Within ML-r2SCAN meta-GGA, Zr₃Ni₄P₆Ir₃Pd₅ (#129) is found to have a bulk modulus K of 206 GPa. Ta2RuC2O11 (P1) (at 300 K) was studied in ML-r2SCAN meta-GGA, where its isotopically pure lattice thermal conductivity equals 3.4 W/(m·K). Y₆Rh₂Al (101) (#71) was studied in ML-r2SCAN meta-GGA, where its work function equals 3.53 eV. amorphous Hf-Al-La-O-N (cation ratio Hf:Al:La = 81:12:7, N/(N+O) = 0.25) was studied in ML-r2SCAN meta-GGA (remark: a learned potential made the glass), where its static relative permittivity ε_r equals 21.1.